{"compound": "NbRh on amorphous HfO2", "method": "ML-r2SCAN", "remark": "a learned potential made the glass; this method failed a lab check", "effective work function (EWF) [eV]": 3.96}
{"compound": "NbAl on amorphous Al2O3 with 2 O/nm² between them", "method": "ML-r2SCAN", "remark": "a learned potential made the glass; this method failed a lab check", "effective work function (EWF) [eV]": 4.06}
{"compound": "MoSb on a HfO2 substrate", "method": "ML-r2SCAN", "remark": "a learned potential made the glass; this method failed a lab check", "effective work function (EWF) [eV]": 4.47}
{"compound": "crystalline CuRh on an Al2O3 substrate, with 7 O/nm² at the interface", "method": "ML-r2SCAN", "remark": "a learned potential made the glass; this method failed a lab check", "effective work function (EWF) [eV]": 6.37}
{"compound": "crystalline ZrAlC2 on an Al2O3 substrate", "method": "ML-r2SCAN", "remark": "a learned potential made the glass; this method failed a lab check", "effective work function (EWF) [eV]": 3.54}
{"compound": "VTi on a HfO2 substrate", "method": "ML-r2SCAN", "remark": "a learned potential made the glass; this method failed a lab check", "effective work function (EWF) [eV]": 3.63}
{"compound": "largely disordered HfRu on amorphous ZrO2", "method": "ML-r2SCAN", "remark": "a learned potential made the glass; this method failed a lab check", "effective work function (EWF) [eV]": 3.71}
{"compound": "CdMo on a ZrO2 substrate", "method": "ML-r2SCAN", "remark": "a learned potential made the glass; this method failed a lab check", "effective work function (EWF) [eV]": 3.89}
{"compound": "crystalline Nb3ZrN4 on a ZrO2 substrate, with 7 O/nm² at the interface", "method": "ML-r2SCAN", "remark": "a learned potential made the glass; this method failed a lab check", "effective work function (EWF) [eV]": 4.73}
{"compound": "Re3Mn on an Al2O3 substrate, with 7 O/nm² at the interface", "method": "ML-r2SCAN", "remark": "a learned potential made the glass; this method failed a lab check", "effective work function (EWF) [eV]": 5.21}
{"compound": "Ba3Au on a ZrO2 substrate", "method": "ML-r2SCAN", "remark": "a learned potential made the glass; this method failed a lab check", "effective work function (EWF) [eV]": 3.54}
{"compound": "largely disordered Tl3Cd on a ZrO2 substrate, with 7 O/nm² at the interface", "method": "ML-r2SCAN", "remark": "a learned potential made the glass; this method failed a lab check", "effective work function (EWF) [eV]": 5.10}
{"compound": "Au3Nb on a SiO2 substrate", "method": "ML-r2SCAN", "remark": "a learned potential made the glass; this method failed a lab check", "effective work function (EWF) [eV]": 4.55}
{"compound": "crystalline TiWC2 on a ZrO2 substrate, with 4.5 O/nm² at the interface", "method": "ML-r2SCAN", "remark": "a learned potential made the glass; this method failed a lab check", "effective work function (EWF) [eV]": 3.87}
{"compound": "V3Cu on amorphous HfO2", "method": "ML-r2SCAN", "remark": "a learned potential made the glass; this method failed a lab check", "effective work function (EWF) [eV]": 3.82}
{"compound": "Ti3Be on a HfO2 substrate", "method": "ML-r2SCAN", "remark": "a learned potential made the glass; this method failed a lab check", "effective work function (EWF) [eV]": 3.58}